ML estimates for known or invented materials:

[ML-r2SCAN shifted to the HSE06 gap] Ag2BaF2Se2Zn (P4mm, no. 99): refractive index at 589 nm (across c) = 2.6
[ML-r2SCAN+rVV10 shifted to the HSE06 gap] F3I3La2 (P-6, no. 174): refractive index at 589 nm (across c) = 2.1
[ML-r2SCAN shifted to the HSE06 gap with spin–orbit coupling] FO3ScSr2 (P4/nmm, no. 129): refractive index at 589 nm (across c) = 1.8
[ML-r2SCAN shifted to the HSE06 gap] Th3P2As2 (R-3m): refractive index at 589 nm (across c) = 4.1